Properties predicted by machine learning for known or invented materials.

With ML-r2SCAN+rVV10, we obtain for Ba5 S3 [P6$_{3}$/mcm, hexagonal] (remark: without LO-TO splitting) a highest optical phonon frequency at Γ of 197 cm^-1.
Calculations on Ca1 O3 Se1 [P2$_{1}$/c, monoclinic] with ML-DFT-r2SCAN (remark: without LO-TO splitting) yield a highest optical phonon frequency at Γ of 833 cm^-1.
Calculations on ScGa15N16 [I-43m] with ML-DFT-r2SCAN (remark: without LO-TO splitting) yield a highest optical phonon frequency at Γ of 707 cm^-1.
With ML-DFT-r2SCAN, we obtain for Nb1 O8 Ru4 [P4/ncc, tetragonal] (remark: without LO-TO splitting) a highest optical phonon frequency at Γ of 741 cm^-1.
With ML-r2SCANh, we obtain for C8H6AgN3 [P21/c] (remark: without LO-TO splitting) a highest optical phonon frequency at Γ of 3249 cm^-1.
Calculations on Zn2Fe(AsO4)2 [P1] with ML-r2SCAN+U (remark: without LO-TO splitting) yield a highest optical phonon frequency at Γ of 879 cm^-1.
With ML-r2SCAN+rVV10, we obtain for S1 Sn1 W1 [C2/m, monoclinic] (remark: without LO-TO splitting) a highest optical phonon frequency at Γ of 384 cm^-1.
With ML-DFT-r2SCAN, we obtain for As4 Ru7 S11 Se7 [P-1, triclinic] (remark: without LO-TO splitting) a highest optical phonon frequency at Γ of 404 cm^-1.
With ML-DFT-r2SCAN, we obtain for As1 Li2 Na1 O4 [Pmn2$_{1}$, orthorhombic] (remark: without LO-TO splitting) a highest optical phonon frequency at Γ of 851 cm^-1.
Calculations on Ac1 Gd1 Lu1 N1 O3 [Pnma, orthorhombic] with ML-DFT-r2SCAN (remark: without LO-TO splitting) yield a highest optical phonon frequency at Γ of 650 cm^-1.
Calculations on Ga1 Sr1 Te3 Zn1 [P6$_{3}$/m, hexagonal] with ML-DFT-HSE06 (remark: without LO-TO splitting) yield a highest optical phonon frequency at Γ of 234 cm^-1.
Calculations on Ga2 Ge1 La2 S5 Te2 [I-4m2, tetragonal] with ML-HSEsol (remark: without LO-TO splitting) yield a highest optical phonon frequency at Γ of 366 cm^-1.
With ML-r2SCAN+rVV10, we obtain for Hf1 O16 Se6 Ti1 [Pnma, orthorhombic] (remark: without LO-TO splitting) a highest optical phonon frequency at Γ of 966 cm^-1.
Calculations on Ga2Te3 [Pbca] with ML-DFT-r2SCAN (remark: without LO-TO splitting) yield a highest optical phonon frequency at Γ of 242 cm^-1.
With ML-DFT-r2SCAN, we obtain for Fe1 In6 [Cmcm, orthorhombic] (remark: without LO-TO splitting) a highest optical phonon frequency at Γ of 211 cm^-1.
Calculations on As1 K1 P2 Te1 [P6$_{3}$mc, hexagonal] with ML-r2SCAN+rVV10 (remark: without LO-TO splitting) yield a highest optical phonon frequency at Γ of 441 cm^-1.
Calculations on Ba2Hg2TeSe3 [C2] with ML-HSEsol (remark: without LO-TO splitting) yield a highest optical phonon frequency at Γ of 206 cm^-1.
With ML-DFT-r2SCAN, we obtain for HoPoB3W2O14 [C2/m] (remark: without LO-TO splitting) a highest optical phonon frequency at Γ of 1181 cm^-1.
Calculations on Cu1 In1 Mo2 O8 [C2/m, monoclinic] with ML-DFT-r2SCAN (remark: without LO-TO splitting) yield a highest optical phonon frequency at Γ of 891 cm^-1.
With ML-r2SCAN+U, we obtain for Co3 Mn1 O24 Pt4 Ru4 [P-31c, trigonal] (remark: without LO-TO splitting) a highest optical phonon frequency at Γ of 704 cm^-1.
Calculations on Ca2NbO3(PO4) [Cm] with ML-r2SCAN+U (remark: without LO-TO splitting) yield a highest optical phonon frequency at Γ of 1066 cm^-1.
Calculations on Al12 Ba1 Pt4 [Im-3, cubic] with ML-DFT-r2SCAN (remark: without LO-TO splitting) yield a highest optical phonon frequency at Γ of 351 cm^-1.
With ML-r2SCANh, we obtain for B2 Mg1 O5 Sr1 [C2/c, monoclinic] (remark: without LO-TO splitting) a highest optical phonon frequency at Γ of 1457 cm^-1.
Calculations on Cr1 Mn1 O2 [R-3m, rhombohedral] with ML-r2SCAN+U (remark: without LO-TO splitting) yield a highest optical phonon frequency at Γ of 562 cm^-1.
Calculations on Co1 Mg6 Mn2 O12 [C2/m, monoclinic] with ML-r2SCAN+U (remark: without LO-TO splitting) yield a highest optical phonon frequency at Γ of 687 cm^-1.
With ML-r2SCAN+U, we obtain for Cr3Mo3O8 [C2/m] (remark: without LO-TO splitting) a highest optical phonon frequency at Γ of 655 cm^-1.
Calculations on Cl6 I15 Ir1 Tc3 [R-3c, rhombohedral] with ML-r2SCAN+rVV10 (remark: without LO-TO splitting) yield a highest optical phonon frequency at Γ of 280 cm^-1.
With ML-DFT-r2SCAN, we obtain for Rb2AgScF6 [Fm-3m] (remark: without LO-TO splitting) a highest optical phonon frequency at Γ of 551 cm^-1.
Calculations on Ga1 O1 [R3m, rhombohedral] with ML-r2SCAN+rVV10 (remark: without LO-TO splitting) yield a highest optical phonon frequency at Γ of 608 cm^-1.
Calculations on O16 Ru7 Ti1 [Immm, orthorhombic] with ML-DFT-r2SCAN (remark: without LO-TO splitting) yield a highest optical phonon frequency at Γ of 727 cm^-1.
With ML-DFT-r2SCAN, we obtain for Ag1 O3 V1 [C2/m, monoclinic] (remark: without LO-TO splitting) a highest optical phonon frequency at Γ of 906 cm^-1.
Calculations on Co1 Cs2 O2 [I4/mmm, tetragonal] with ML-DFT-r2SCAN (remark: without LO-TO splitting) yield a highest optical phonon frequency at Γ of 741 cm^-1.